Approximate values: calculated results with some random noise added.

Approximate r2SCAN+rVV10 with HSE06 band edges predicts the CBO (top layer − the bottom layer) for 1L-hafnium disulfide/1L-copper tungsten sulfide to be about -1.00 eV.
The CBO (top layer − the bottom layer) obtained with approximate r2SCAN+rVV10 with HSE06 band edges for 1L-lanthanum oxybromide/1L-zirconium triselenide is 2.29 eV.
We consider 1L-gallium selenide/1L-HfSeS, for which the approximate r2SCAN+rVV10 with HSE06 band edges CBO (top layer − the bottom layer) is about 1.27 eV.
Approximate r2SCAN+rVV10 with HSE06 band edges | 1L-tungsten sulfoselenide/1L-HfSSe | CBO (top layer − the bottom layer) | 0.63 eV
With exchange and correlation described by approximate r2SCAN+rVV10 with HSE06 band edges, the CBO (top layer − the bottom layer) for PdS2 on MoSeS is 0.4 eV.
We consider GeS on PtSe2, for which the approximate r2SCAN+rVV10 with HSE06 band edges CBO (top layer − the bottom layer) is 0.8 eV.
The CBO (top layer − the bottom layer) that approximate r2SCAN+rVV10 with HSE06 band edges assigns to CdCl2 on YOBr is -1.4 eV.
For reference, the approximate r2SCAN+rVV10 with HSE06 band edges CBO (top layer − the bottom layer) for CaFI on PtSSe is 2.49 eV.
For a system consisting of ScOBr on SnSe2, the approximate r2SCAN+rVV10 with HSE06 band edges CBO (top layer − the bottom layer) is about 2.10 eV.
For the CBO (top layer − the bottom layer) of WSeTe on PtSe2, approximate r2SCAN+rVV10 with HSE06 band edges yields 0.95 eV.
Result for 1L-WTeS/1L-MoSeTe, approximate r2SCAN+rVV10 with HSE06 band edges level, CBO (top layer − the bottom layer): -1.02 eV.
Q: What is the approximate r2SCAN+rVV10 with HSE06 band edges CBO (top layer − the bottom layer) for SiH on WSTe? A: -0.04 eV.
For the CBO (top layer − the bottom layer) of 1L-hafnium trisulfide/1L-MoSTe (remark: unreliable, as it has next to no gap), approximate r2SCAN+rVV10 with HSE06 band edges yields -1.22 eV.
